Neural-network predictions for real and hypothetical materials

[ML-DFT (r2SCAN)] a-Ta₀.₆₄Zr₀.₁₈Hf₀.₁₂Ba₀.₀₆O₂.₂₆ (remark: a learned potential made the glass): static dielectric constant = 19.1
[ML-r2SCAN+rVV10 with HSE06 band edges] K2HgSe2 (C2/m), interstitial Se (remark: further charges may be stable): transition level above valence band (+1/0) = 0.35 eV
[ML-HSE06 on a learned potential's paths] Ba3IrO6 (R-3), Ba migration by the vacancy mechanism, charge: 2, path: the easiest: migration barrier = 1.03 eV
[ML-r2SCAN+U] CrLa₃O₆ (P2/c, No. 13): formation energy = -3.47 eV per atom